| crystal | symmetry | case | theory | remark | result |
|---|---|---|---|---|---|
| PtSi(PO4)2 | P-1 | O self-interstitial, at the chemical potential limit most favorable to the defect | ML-r2SCAN with HSE06 band edges | further charges may be stable | E_form (E_F at midgap) 2.13 eV |
| R-3c InF3 (10-14)/P6_3mc ZnO (11-20) | - | - | ML-r2SCAN+rVV10 with HSE06 band edges | - | barrier height for holes going from InF3 to ZnO -2.88 eV |
| K4TlInI4Br4 | P3m1 | - | ML-r2SCAN+rVV10 | - | hole eff. mass 1.51 mₑ |
| Sr2Ge2Si | Pmmn | - | ML-r2SCAN+rVV10 | - | plasma frequency ω_p 2.95 eV |
| CuSCO | R3m | (11-20) facet, from the bulk band edges | ML-DFT-HSE06 | - | E_vac − E_VBM 5.75 eV |
| Li4Sb3NbO12 | Im-3m | - | ML-DFT-r2SCAN | - | CBM effective mass 0.57 mₑ |
| P11H10ClN3O | P-1 | - | ML-r2SCAN+rVV10 | - | hole eff. mass 5.1 mₑ |
| Ru(0001) on AlF3(10−10) (rhombohedral trifluoride structure) | - | - | ML-r2SCAN+rVV10 with HSE06 band edges | - | electron Schottky barrier 2.79 eV |
| non-crystalline Ga66Si18B16 | - | - | ML-DFT-r2SCAN | a learned potential made the glass | mass density (ρ) 5.25 g/cm^3 |
| PtAuZn2 | P4/mmm | - | ML-DFT-r2SCAN | - | shear modulus 38.1 GPa |
| I-42m Cu2ZnSiTe4 (103)/Pn-3m Cu2O (111) | - | - | ML-r2SCAN+rVV10 with HSE06 band edges | - | barrier height for holes going from Cu2ZnSiTe4 to Cu2O 0.69 eV |
| Hg0.3125Mg0.6875S/MgS interface, strained to AlAs (110) | - | - | ML-HSE06+SOC | this method failed a lab check | barrier height for electrons going from Hg0.3125Mg0.6875S to MgS 1.14 eV |
| Cu2MgSnS4 | I-42m | Cu and Mg on each other's sites, charge: 0 | ML-DFT-r2SCAN | - | energy cost of swapping two nearby atoms 0.19 eV |
| Lu2Zr3AlRu7 | I4mm | - | ML-DFT-r2SCAN | - | bulk resistivity at room temperature 12.3 uOhm cm |
| ordered Hg0.25Zn0.75Te | I-42m | neutral Hg vacancy, Hg-rich limit | ML-r2SCAN+rVV10 | - | E_f 1.60 eV |
| Pd8SnGe2 | Immm | - | ML-DFT-r2SCAN | - | E_f -0.45 eV per atom |
| AcAlS3 | Pnma | (001) facet | ML-DFT-r2SCAN | - | γ_surf 0.60 J/m² |
| bilayer OsSe2Br2 (space group 12) | - | - | ML-r2SCAN+rVV10 | this method failed a lab check | work of separation 0.268 J/m² |
| Cu3Au (111)/β-gallia-structured Ga2O3 (010) interface | - | - | ML-r2SCAN+rVV10 | this method failed a lab check | work of separation 1.58 J/m² |
| NdZn2O5 | Cmcm | - | ML-PBEsol+U | - | ε_s 18.4 |
| In2FeP2Rh | P4/nmm | - | ML-r2SCAN+rVV10 | - | estimated bandgap 0.00 eV |
| SrMn(PO4)2 | P1 | - | ML-r2SCAN+U | - | hole eff. mass 6.1 mₑ |
| H-terminated diamond (001) covered by YGa2 | - | - | ML-r2SCAN with HSE06 band edges | this method failed a lab check | electron Schottky barrier 4.07 eV |
| crystalline W3Pt/a-Al2O3 interface | - | - | ML-DFT-r2SCAN | a learned potential made the glass | ideal work of separation with unrelaxed surfaces 2.54 J/m² |